Machine-learned estimates follow: all values approximate what the named method would give, and none is a calculation or measurement. Some random noise has been added.

Note on a pair made of Na replacing Ge and a S interstitial (Na(Ge)–Sᵢ) in zinc blende Si₀.₅Ge₀.₅ (modeled as an ordered alloy): complex binding energy (energy cost of separating the pair) for neutral pair from neutral constituents with ML-HSE06 hybrid DFT is 2.9 eV.
Question: For a complex of one vacancy and two Al and one Mg on adjoining lattice sites in diamond-cubic germanium, what is the overall cluster binding energy (all species neutral, positive when more stable than the fully separated parts) in ML-HSE06 hybrid DFT? Answer: about 2.53 eV.
[ML-HSE06 hybrid DFT] The Eb for neutral pair from neutral constituents (positive = bound) for a Sn–Mg defect pair (Sn_Si–Mg_Si) in zinc-blende SiGe (ordered alloy) is about 0.28 eV.
Turning to S on Si's site next to interstitial C in diamond cubic Si (Fd-3m), the ML-HSE06 hybrid DFT binding energy (positive if they attract) (between neutral defects) amounts to about 2.06 eV.
For reference, the ML-HSE06 hybrid DFT neutral-interstitial binding energy for germanium containing an interstitial B atom attached to a cluster of one C substituted next to a vacancy is about 5.1 eV.
The ML-HSE06 hybrid DFT functional places the sequential binding energy (energy with which the preformed neutral cluster holds one further neutral interstitial) for one Ta atom in an interstitial position trapped by a single Si4V defect in Ge at 3.9 eV.
